Estimates for ideal, clean interfaces

Calculations on hexagonal Re (0001) grown on α-Ta (110) with ML-predicted r2SCAN+rVV10 yield a work of separation per unit area of 5.6 J/m2.

Calculations on tetragonal Cr5B3 (001) grown on cubic BeSe (110) with ML-predicted r2SCAN+rVV10 (remark: this method failed a lab check: work of separation) yield a work of separation per unit area of 2.58 J/m2.

With ML-predicted r2SCAN+rVV10, we obtain for L12 ThRh3 (111) grown on hexagonal TaSi2 (0001) a work of separation per unit area of 4.34 J/m2.

With ML-predicted r2SCAN+rVV10, we obtain for P4/mmm TaRu(111) on Cmc21 Ag5SbS4(010) (remark: this method failed a lab check: work of separation) a work of separation per unit area of 2.93 J/m2.

With ML-predicted r2SCAN+rVV10, we obtain for chalcopyrite MgGeAs2 (100) grown on cubic GaSb (110) a work of separation per unit area of 0.7 J/m2.

Calculations on the interface between V (110) and MgB2 (10−11) with ML-predicted r2SCAN+rVV10 (remark: this method has passed no lab check, and failed one on pairs that react) yield an interface separation energy of 4.37 J/m2.

Calculations on cubic V3Ge (100) grown on trigonal BaMg2Bi2 (10-11) with ML-predicted r2SCAN+rVV10 (remark: this method failed a lab check: work of separation) yield a work of separation per unit area of 1.44 J/m2.

With ML-predicted r2SCAN+rVV10, we obtain for cubic YPt3 (100) grown on tetragonal HfH2 (101) a work of separation per unit area of 4.13 J/m2.

Calculations on Pnma IrGe(001) on P42/nmc HfO2(001) with ML-predicted r2SCAN+rVV10 (remark: this method failed a lab check: work of separation) yield a work of separation per unit area of 0.89 J/m2.

With ML-predicted r2SCAN+rVV10, we obtain for cubic ZrO2 (111) grown on cubic InAs (100) a work of separation per unit area of 0.57 J/m2.

Calculations on face-centered cubic Pb (111) grown on t-ZrO2 (101) with ML-predicted r2SCAN+rVV10 (remark: this method failed a lab check: work of separation) yield a work of separation per unit area of 0.58 J/m2.

With ML-predicted r2SCAN+rVV10, we obtain for hexagonal ZrB2 (0001) grown on cubic Laves phase MgCu2 (111) a work of separation per unit area of 3.84 J/m2.

With ML-predicted r2SCAN+rVV10, we obtain for tetragonal ZrAl3 (001) grown on cubic ZrC (100) a work of separation per unit area of 2.12 J/m2.

Calculations on the interface between Mo (110) and O-terminated PtCoO2 (0001) with ML-predicted r2SCAN+rVV10 (remark: this method has passed no lab check, and failed one on pairs that react) yield an interface separation energy of 4.33 J/m2.

With ML-predicted r2SCAN+rVV10, we obtain for cubic YbHg (110) grown on CuAu-I-type MnPt (110) a work of separation per unit area of 2.53 J/m2.

Calculations on orthorhombic AlO2H (100) grown on β-TeO3 (11-20) with ML-predicted r2SCAN+rVV10 yield a work of separation per unit area of 1.98 J/m2.